ML-r2SCAN+U predicts that CaTa₆P₆PbO₂₆ (P2₁, no. 4) has a formation enthalpy of -2.68 eV per atom.

ML-r2SCANh predicts that Zn₁₅PdSn₈O₃₂ (Cmm2, no. 35) has a formation enthalpy of -1.67 eV per atom.

ML-r2SCAN gives Ca₃In₂Ge₃ (Pnma, no. 62) a formation enthalpy of -0.61 eV per atom.

ML-r2SCAN gives RuScTeO6 (P42nm) a formation enthalpy of -1.84 eV per atom.